These calculated values have been blurred a little, so none is exact.

In the case of I4/mmm Ca4As2O(001) on P63/mmc BN(0001), the VBO (film relative to the substrate) from approximate r2SCAN+rVV10 with HSE06 band edges is 3.30 eV.
[approximate r2SCAN+rVV10 with HSE06 band edges] The VBO (film relative to the substrate) for Ia$\bar{3}$ Dy$_{2}$O$_{3}$(110) on a Cmcm SnSe(010) substrate (remark: 4f levels left out) is about -2.98 eV.
Using approximate r2SCAN+rVV10 with HSE06 band edges, we find that the VBO (film relative to the substrate) for Pna21 BiInO3(110) on Ima2 Sr2In2O5(100) is -0.56 eV.
Approximate r2SCAN+rVV10 with HSE06 band edges | Cmc2$_{1}$ Bi$_{2}$SiO$_{5}$(110) on a P$\bar{4}$3m Cu$_{3}$TaS$_{4}$(110) substrate | VBO (film relative to the substrate) | -1.47 eV
For P63/mmc InGaO3(0001) on P63/mmc K3Sb(0001), the VBO (film relative to the substrate) expected from approximate r2SCAN+rVV10 with HSE06 band edges is -3.6 eV.
Approximate r2SCAN+rVV10 with HSE06 band edges | Fd-3m C(111) on Cmcm YBO3(100) | VBO (film relative to the substrate) | 3.54 eV
Approximate r2SCAN+rVV10 with HSE06 band edges VBO (film relative to the substrate) for Pnnm RuSb$_{2}$(110) on a Cmcm InPO$_{4}$(001) substrate: about 1.85 eV.
If you need the VBO (film relative to the substrate) for Pmc2$_{1}$ InGaN$_{2}$(100) [wurtzite (11-20)] on a C2/m Al$_{2}$O$_{3}$(100) substrate, approximate r2SCAN+rVV10 with HSE06 band edges gives about 1.90 eV.
The approximate r2SCAN+rVV10 with HSE06 band edges result for the VBO (film relative to the substrate) of Pca2$_{1}$ ZrO$_{2}$(100) on a Pm$\bar{3}$m K$_{3}$OI(100) substrate is -1.3 eV.
Q: What is the approximate r2SCAN+rVV10 with HSE06 band edges VBO (film relative to the substrate) for Pn-3m SiC2N4(111) on Pnma SrCaSi(001)? A: about -3.01 eV.
According to approximate r2SCAN+rVV10 with HSE06 band edges, the VBO (film relative to the substrate) for R3m ZrCl$_{2}$(0001) on a F$\bar{4}$3m GaAs(100) substrate equals 0.2 eV.
For F$\bar{4}$3m ScPtSb(110) on a P2$_{1}$/c As$_{2}$Se$_{3}$(010) substrate, the approximate r2SCAN+rVV10 with HSE06 band edges VBO (film relative to the substrate) is about 1.28 eV.
Entry for Amm2 BaTiO$_{3}$(010) on a P2$_{1}$3 ZrOS(110) substrate: approximate r2SCAN+rVV10 with HSE06 band edges VBO (film relative to the substrate) = about -2.11 eV.
